Learned estimates of DFT results for real and hypothetical materials (not calculations):

We ran ML-r²SCAN on Sn₃Yb₅ (space group No. 140) and found that its elastic constant (C12) is 27 GPa.
When Ga₃Pd₂Rh (space group No. 63) is calculated with ML-r²SCAN, the elastic constant (C12) is 142 GPa.
We ran ML-r²SCAN on CaGa₂Se₄ (space group No. 142) and found that its elastic constant (C12) is 21 GPa.
We ran ML-r²SCAN on Hf₇Se₈Ta (space group No. 25) and found that its elastic constant (C12) is 73 GPa.
When Ba2Sr8Mg (space group P4/mmm) is calculated with ML-r²SCAN, the elastic constant (C12) is 6 GPa.
We ran ML-r²SCAN on NaYP4O12 (space group C2/c) and found that its elastic constant (C12) is 29 GPa.
We ran ML-r²SCAN on GaPdPt (space group No. 63) and found that its elastic constant (C12) is 161 GPa.
When CuMg₄Ni₂ (space group No. 166) is calculated with ML-r²SCAN, the elastic constant (C12) is 54 GPa.